# Properties predicted by machine learning for known or invented materials (not first-principles results)

compound & symmetry & case & method & remark & formation energy for E$_{F}$ in the middle of the band gap [eV] \\
\hline
SnIn$_{2}$MgAs$_{4}$ & I$\bar{4}$2m, #121 & tin vacancy, in the growth that favours it most & ML-r²SCAN+rVV10 with HSE06 band edges & further charges may be stable & 2.28 \\